Q: What does ML-r²SCAN+U give for the (110) surface of TmVO4 (Cmcm) (remark: 4f levels left out)?
A: The E_vac − E_VBM is 8.05 eV.

Task: estimate the ML-DFT (r2SCAN) result for the (14-50) surface of KBaI3 (R-3).
Answer: E_vac − E_VBM 6.22 eV

Task: estimate the ML-r²SCAN+U result for the (110) surface of CrZrSbO6 (P42nm).
Answer: E_vac − E_VBM 6.48 eV

Q: What does ML-r²SCAN+rVV10 give for the (110) surface of Fr5AgPoO2 (P4/mmm)?
A: The E_vac − E_VBM is 2.20 eV.

Q: What does ML-DFT (r2SCAN) give for the (001) surface of Ra3Sb2O6 (P-1)?
A: The E_vac − E_VBM is 3.90 eV.

Task: estimate the ML-DFT (r2SCAN) result for the (100) surface of Y3AsS3 (Amm2).
Answer: E_vac − E_VBM 4.80 eV

Task: estimate the ML-DFT (r2SCAN) result for the (001) surface of NaVSe2 (P21/m).
Answer: E_vac − E_VBM 2.57 eV

Task: estimate the ML-r²SCAN+U result for the (411) surface of Cs3MnF6 (I4/mmm).
Answer: E_vac − E_VBM 4.38 eV

Task: estimate the ML-DFT (r2SCAN) result for the (131) surface of K3TlB2S6 (C2/m).
Answer: E_vac − E_VBM 4.78 eV

Task: estimate the ML-DFT (r2SCAN) result for the (100) surface of Mo3(P2O7)2 (P-1).
Answer: E_vac − E_VBM 5.49 eV

Q: What does ML-r²SCAN+rVV10 give for the (001) surface of C3H5KO4 (P21/c)?
A: The E_vac − E_VBM is 5.86 eV.

Task: estimate the ML-DFT (r2SCAN) result for the (11-1) surface of NdCuTe2 (P21/c) (remark: 4f levels left out).
Answer: E_vac − E_VBM 4.83 eV

Q: What does ML-DFT (r2SCAN) give for the (121) surface of Pr2AsO5 (P4/n) (remark: 4f levels left out)?
A: The E_vac − E_VBM is 5.73 eV.

Q: What does ML-r²SCAN+U+rVV10 give for the (101) surface of Ta2W2O11 (C2/m)?
A: The E_vac − E_VBM is 7.98 eV.

Q: What does ML-r²SCAN+rVV10 give for the (100) surface of BeAu2S2 (I41/amd)?
A: The E_vac − E_VBM is 5.69 eV.

Q: What does ML-DFT (r2SCAN) give for the (001) surface of Na2ZnGeO4 (I-42d)?
A: The E_vac − E_VBM is 4.79 eV.

Q: What does ML-DFT (r2SCAN) give for the (111) surface of Ho4Tm8Zr9O36 (P-1) (remark: 4f levels left out)?
A: The E_vac − E_VBM is 6.44 eV.

Q: What does ML-DFT (r2SCAN) give for the (11-2) surface of SrGa2O4 (P21/m)?
A: The E_vac − E_VBM is 5.43 eV.

Q: What does ML-r²SCAN+rVV10 give for the (113) surface of CsCuPaTe3 (Cmcm)?
A: The E_vac − E_VBM is 3.63 eV.

Q: What does ML-DFT (r2SCAN) give for the (1-12) surface of Ba2CaMgBiSbI2 (P-1)?
A: The E_vac − E_VBM is 3.77 eV.

Task: estimate the ML-DFT (r2SCAN) result for the (0001) surface of La3Sc5O12 (R-3).
Answer: E_vac − E_VBM 4.74 eV

Q: What does ML-DFT (r2SCAN) give for the (001) surface of ordered Mg2Si0.5Ge0.5O4 (P4/mmm)?
A: The E_vac − E_VBM is 6.13 eV.

Task: estimate the ML-DFT (r2SCAN) result for the (0001) surface of Ti2Be10Sn3O20 (R-3).
Answer: E_vac − E_VBM 6.92 eV

Task: estimate the ML-DFT (r2SCAN) result for the (110) surface of MoGeAs2O6 (Pa-3).
Answer: E_vac − E_VBM 5.40 eV